Machine-learning estimates (not calculations).

With ML-r2SCAN, we obtain for a neutral Li vacancy in Li8CeSe6 (R-3) (Li-rich) an energy of formation of 3.0 eV.

Calculations on a neutral missing indium atom in tetragonal Y₂Sc₂In (P4/mbm) (in the indium-rich limit) with ML-r2SCAN yield an energy of formation of 2.9 eV.

With ML-r2SCAN, we obtain for a neutral missing zirconium atom in orthorhombic Mg₂Zr₅N₈ (F222) (in the zirconium-rich limit) an energy of formation of 9.7 eV.

With ML-r2SCAN, we obtain for a neutral missing nickel atom in orthorhombic Sc₁₂Ni₅In (Immm) (in the nickel-rich limit) an energy of formation of 1.4 eV.

Calculations on a neutral missing sulfur atom in rhombohedral Y₄TaBiS₈ (R3m) (in the sulfur-rich limit) with ML-r²SCAN+D4 yield an energy of formation of 3.4 eV.

With ML-r²SCAN+U, we obtain for a neutral Se vacancy in Ca2TiWSe6 (P21/c) (Se-rich) an energy of formation of 2.3 eV.

With ML-r2SCAN, we obtain for a neutral missing silicon atom in monoclinic AuSi (C2/m) (in the silicon-rich limit) an energy of formation of 1.5 eV.

With ML-r2SCAN, we obtain for a neutral missing cesium atom in orthorhombic CsGaH₄ (Pnma) (in the cesium-rich limit) an energy of formation of 4.4 eV.

Calculations on a neutral missing barium atom in monoclinic BaSbP (P2₁/m) (in the barium-rich limit) with ML-r2SCAN yield an energy of formation of 4.2 eV.

With ML-r2SCAN, we obtain for a neutral N vacancy in Ca7Al2Co4Sb2N6 (R3m) (N-rich) an energy of formation of 2.6 eV.

With ML-r2SCAN, we obtain for a neutral missing rhodium atom in monoclinic CrRh₂Se₄ (C2/m) (in the rhodium-rich limit) an energy of formation of 1.2 eV.

Calculations on a neutral Ag vacancy in AgIn2AlAs2Se2 (P-4m2) (Ag-rich) with ML-r²SCAN+rVV10 yield an energy of formation of 0.5 eV.